| Compound | Symmetry | System | Functional | Remark | Result |
|---|---|---|---|---|---|
| AcRhH6(0001) slab | No. 166 | - | ML-PBEsol | - | specific surface energy 0.6 J/m2 |
| Sn8Te3 | R-3m | neutral Sn vacancy, Sn-rich | ML-r2SCAN+rVV10 | - | defect formation enthalpy ΔH_f 0.4 eV |
| amorphous Ti50Y38Si12 oxide | - | - | ML-r2SCAN+rVV10 | a learned potential made the glass | formation energy relative to the pure elements -3.5 eV atom⁻¹ |
| Y2Ni2Ge | No. 15 | - | ML-r²SCAN | - | plasma frequency 2.4 eV |
| Ca3InSn3 | No. 12 | - | ML-r²SCAN | - | ΔH_f -0.6 eV atom⁻¹ |
| P63/mmc VP(10-10) on P-4m2 InGaSb2(001) [zincblende (100)] | - | - | ML-r2SCAN+rVV10 | this method failed a lab check | ideal work of separation 1.0 J/m2 |
| Fm-3m Pt(100) on P21/m In6S7(100) | - | - | ML-r2SCAN+rVV10 with HSE06 band edges | this method failed a lab check | n-type SBH 0.3 eV |
| ZnPdF5 | No. 15 | fluorine vacancy | ML-r2SCAN with HSE06 band edges | further charges may be stable | (0/-1) CTL above the VBM 2.5 eV |
| Pd3Pt3Sn2 | No. 47 | - | ML-r²SCAN | - | predicted E_gap 0.0 eV |
| Zn7Fe2Cu4Sn2Pt4 | No. 156 | - | ML-r²SCAN | - | elastic shear modulus 36 GPa |
| LiMn2Ni | I4/mmm | - | ML-r²SCAN | - | plasma frequency 3.4 eV |
| C12H8ClNO2Nb2 | No. 2 | - | ML-r2SCAN+rVV10 | - | m_h* 12 mₑ |